Machine-learning estimates, not calculations

ML-estimated HSE06 gives the first-neighbour pair formed by an extra Fe atom between lattice sites and a single La atom replacing Hf in HfO2 (Pca21) (remark: shallow levels aren't counted) a transition level above valence band (-1/-3) of 5.48 eV.
surrogate HSE06 predicts that yttrium at an aluminum site beside a phosphorus atom occupying an aluminum site in sapphire (Al2O3) (remark: shallow levels aren't counted) has a E(-4/-6) − E_VBM of 8.09 eV.
ML-HSE06 gives the Mg_Si-N_i complex in 4H-SiC (remark: shallow levels aren't counted) a -1/-2 charge-state transition energy above the VBM of 2.43 eV.